Estimated by a model fitted to DFT

crystal  system  method  binding energy (Fermi level at mid-gap) [eV]
monoclinic ZrO2  interstitial Ni directly beside W at a site normally held by Zr  ML-HSE06  -0.06